All results below come from a machine-learned surrogate that estimates what the named method would give; none is a calculation or measurement. Some random noise has been added.

We report the estimated r²SCAN work of adhesion (energy per area to part the interface into relaxed surfaces, leaving the impurity where the energy is lower) for Ta3N5(110) (pseudobrookite type) covered first with N at an areal density of 10.7 nm^-2 and then with Pt(111) (remark: not checked against measurements) as 0.0 J/m².
For Au(111)/OsO2(110) (rutile type) with Ti at a dose of 4.3e14 cm^-2 between film and substrate (remark: not checked against measurements), the relaxed work of adhesion expected from estimated r²SCAN is 1.33 J/m².
In estimated r²SCAN, the relaxed work of separation associated with the Pb(111)/AlPO4(10-12) (berlinite type) junction incorporating Cl at 7.4 atoms per nm² (remark: not checked against measurements) is about 0.2 J/m².
As for Se on O's site next to interstitial Zn in bixbyite In2O3 (Ia-3), the binding energy (positive if they attract) (between neutral defects) with estimated HSE06 comes out at 0.3 eV.
The estimated HSE06 prediction for the binding energy (neutral pair from neutral constituents, energy released on pairing) of Sb on O's site next to Sn on Ce's site in ceria (CeO2) (Fm-3m) is 4.31 eV.
When a single O interstitial at the boundary between Si(001) and a film of Zr3In (relaxed from COD 1539279) (remark: an idealized interface) is treated with estimated r²SCAN, the interfacial segregation energy (energy at the preferred interface site, taking the semiconductor interior as zero) is about -0.6 eV.
In estimated HSE06, the total neutral-cluster binding energy associated with the Ga2In2V cluster in diamond-cubic germanium (Fd-3m, No. 227) is 3.4 eV.
Our estimated HSE06 estimate of the binding energy (positive if they attract) (between neutral defects) for a bromine–niobium defect pair (Br_O–Nbᵢ) in hafnon (HfSiO₄) is -0.51 eV.
Modelling the Co interstitial at the interface that Si(110) forms with NiSi2 (remark: an idealized interface) with estimated r²SCAN, one finds that the interfacial dopant segregation energy is -1.48 eV.
In the case of S on the Ge sublattice at the C49-TiSi2/Ge(111) interface (remark: an idealized interface), the segregation energy (dopant energy at the best interface site minus that inside the semiconductor) from estimated r²SCAN is -3.6 eV.
